At the ML-r2SCAN level, amorphous indium silicon magnesium zinc oxide (Si/(In+Si+Mg+Zn) = 0.23, Mg/(In+Si+Mg+Zn) = 0.13, Zn/(In+Si+Mg+Zn) = 0.13) (remark: a learned potential made the glass) shows a low-frequency dielectric constant of 12.1. At the ML-r2SCAN level, amorphous tin indium gallium zinc oxide (In/(Sn+In+Ga+Zn) = 0.14, Ga/(Sn+In+Ga+Zn) = 0.08, Zn/(Sn+In+Ga+Zn) = 0.05) (remark: a learned potential made the glass) shows a low-frequency dielectric constant of 14.7. At the ML-r2SCAN level, a-Sb-Se-Ge (30 at.% Se and 21 at.% Ge, balance Sb) (remark: a learned potential made the glass) shows a low-frequency dielectric constant of 32.7. At the ML-r2SCAN level, a-HfSrYON (25.1 at.% Hf, 18.8 at.% Sr, 4.3 at.% Y, 4.7 at.% O and 47.2 at.% N) (remark: a learned potential made the glass) shows a low-frequency dielectric constant of 17.7. At the ML-r2SCAN level, amorphous silicon titanium barium tin oxide (Ti/(Si+Ti+Ba+Sn) = 0.32, Ba/(Si+Ti+Ba+Sn) = 0.14, Sn/(Si+Ti+Ba+Sn) = 0.09) (remark: a learned potential made the glass) shows a low-frequency dielectric constant of 10.4. At the ML-r2SCAN level, amorphous Si66Al26Zr5B3 oxynitride with 48% N (remark: a learned potential made the glass) shows a low-frequency dielectric constant of 7.8. At the ML-r2SCAN level, amorphous La54Y34Hf12 oxide (remark: a learned potential made the glass) shows a low-frequency dielectric constant of 23.2. At the ML-r2SCAN level, amorphous zinc silicon germanium oxide (Si/(Zn+Si+Ge) = 0.37, Ge/(Zn+Si+Ge) = 0.23) (remark: a learned potential made the glass) shows a low-frequency dielectric constant of 7.5. According to ML-r2SCAN, amorphous tantalum gallium aluminum oxide (Ga/(Ta+Ga+Al) = 0.33, Al/(Ta+Ga+Al) = 0.14) (remark: a learned potential made the glass) has a low-frequency dielectric constant of 13.3. According to ML-r2SCAN, amorphous Al76Ge16Zr8 oxide (remark: a learned potential made the glass) has a low-frequency dielectric constant of 9.8. At the ML-r2SCAN level, a-AlLaON (32.7 at.% Al, 10.9 at.% La, 38.3 at.% O and 18 at.% N) (remark: a learned potential made the glass) shows a low-frequency dielectric constant of 14.1. According to ML-r2SCAN, a-TaTeON (17.6 at.% Ta, 16.9 at.% Te, 41.3 at.% O and 24.3 at.% N) (remark: a learned potential made the glass) has a low-frequency dielectric constant of 23.6. At the ML-r2SCAN level, amorphous silicon aluminum tantalum oxide (Si0.86Al0.09Ta0.05O1.98) (remark: a learned potential made the glass) shows a low-frequency dielectric constant of 4.24. At the ML-r2SCAN level, a-SiAlON (29.2 at.% Si, 10.8 at.% Al, 30.6 at.% O and 29.4 at.% N) (remark: a learned potential made the glass) shows a low-frequency dielectric constant of 7.28. At the ML-r2SCAN level, amorphous hafnium silicon niobium oxide (Si/(Hf+Si+Nb) = 0.38, Nb/(Hf+Si+Nb) = 0.19) (remark: a learned potential made the glass) shows a low-frequency dielectric constant of 11.2. According to ML-r2SCAN, amorphous titanium tantalum aluminum oxide (Ta/(Ti+Ta+Al) = 0.22, Al/(Ti+Ta+Al) = 0.11) (remark: a learned potential made the glass) has a low-frequency dielectric constant of 24.2. According to ML-r2SCAN, amorphous hafnium strontium aluminum barium oxide (Sr/(Hf+Sr+Al+Ba) = 0.24, Al/(Hf+Sr+Al+Ba) = 0.23, Ba/(Hf+Sr+Al+Ba) = 0.08) (remark: a learned potential made the glass) has a low-frequency dielectric constant of 14.1. At the ML-r2SCAN level, a-Zr-Si-Hf-O (cation ratio Zr:Si:Hf = 39:31:30) (remark: a learned potential made the glass) shows a low-frequency dielectric constant of 14.2. At the ML-r2SCAN level, amorphous boron titanium niobium oxide (Ti/(B+Ti+Nb) = 0.34, Nb/(B+Ti+Nb) = 0.1) (remark: a learned potential made the glass) shows a low-frequency dielectric constant of 10.9. At the ML-r2SCAN level, amorphous Ge29S33Te38 (remark: a learned potential made the glass) shows a low-frequency dielectric constant of 13.9. At the ML-r2SCAN level, amorphous Sb22Ge23S50Se5 (remark: a learned potential made the glass) shows a low-frequency dielectric constant of 14.8. According to ML-r2SCAN, amorphous Si75Ir13La12 oxide (remark: a learned potential made the glass) has a low-frequency dielectric constant of 6.34. According to ML-r2SCAN, amorphous Zn63Ge25Ga7S5 oxide (remark: a learned potential made the glass) has a low-frequency dielectric constant of 11.0. According to ML-r2SCAN, a-WLaBON (21.8 at.% W, 6.8 at.% La, 3.9 at.% B, 39.1 at.% O and 28.3 at.% N) (remark: a learned potential made the glass) has a low-frequency dielectric constant of 17.4.